Machine-learning estimates, not calculations

We ran ML-estimated r2SCAN+rVV10 on the BaMg₂As₂ (0001)/Bi₂S₃ (100) interface and found that its work per unit area to separate the interface into two free surfaces is 0.49 J/m^2.
When the NdSb (100)/ε-GaSe (0001) interface is calculated with ML-estimated r2SCAN+rVV10 (remark: this method failed a lab check: work of separation), the work per unit area to separate the interface into two free surfaces is 0.3 J/m^2.
We ran ML-estimated r2SCAN+rVV10 on the Be (10-10)/Co₂Al₉ (001) interface and found that its work per unit area to separate the interface into two free surfaces is 2.98 J/m^2.
We ran ML-estimated r2SCAN+rVV10 on the CoGa (110)/Pt₂B (10-10) interface and found that its work per unit area to separate the interface into two free surfaces is 3.37 J/m^2.
We ran ML-estimated r2SCAN+rVV10 on the PtGe (001)/YAg (110) interface and found that its work per unit area to separate the interface into two free surfaces is 2.6 J/m^2.
We ran ML-estimated r2SCAN+rVV10 on P63/mmc Mg(10-10) on P4/nmm LaCuOSe(101) (remark: this method failed a lab check: work of separation) and found that its work per unit area to separate the interface into two free surfaces is 1.04 J/m^2.
When the FePt (101)/TeO₃ (01-12) interface is calculated with ML-estimated r2SCAN+rVV10 (remark: this method failed a lab check: work of separation), the work per unit area to separate the interface into two free surfaces is 2.45 J/m^2.
When the Pt (111)/YGe₃ (010) interface is calculated with ML-estimated r2SCAN+rVV10, the work per unit area to separate the interface into two free surfaces is 4.05 J/m^2.
We ran ML-estimated r2SCAN+rVV10 on the ScSe (100)/K₂Pt (110) interface (remark: this method failed a lab check: work of separation) and found that its work per unit area to separate the interface into two free surfaces is 0.76 J/m^2.
We ran ML-estimated r2SCAN+rVV10 on the Cu₂ZnSnS₄ (001)/GaAs (100) interface and found that its work per unit area to separate the interface into two free surfaces is 2.43 J/m^2.
We ran ML-estimated r2SCAN+rVV10 on the PtSn₂ (111)/IrO₂ (100) interface and found that its work per unit area to separate the interface into two free surfaces is 1.67 J/m^2.
We ran ML-estimated r2SCAN+rVV10 on the MnGa (001)/W₂C (010) interface and found that its work per unit area to separate the interface into two free surfaces is 4.61 J/m^2.
When the IrO₂ (110)/YIr₂ (110) interface is calculated with ML-estimated r2SCAN+rVV10, the work per unit area to separate the interface into two free surfaces is 3.54 J/m^2.
When Sb(0001) on SiC(11−20) (4H structure) is calculated with ML-estimated r2SCAN+rVV10 (remark: this method failed its lab check), the reversible work per unit area to separate the interface into two free surfaces is 0.88 J/m^2.
When the ScNi₂ (100)/IrO₂ (110) interface is calculated with ML-estimated r2SCAN+rVV10, the work per unit area to separate the interface into two free surfaces is 4.52 J/m^2.
When the CoSn₂ (101)/TiGa₃ (101) interface is calculated with ML-estimated r2SCAN+rVV10, the work per unit area to separate the interface into two free surfaces is 2.04 J/m^2.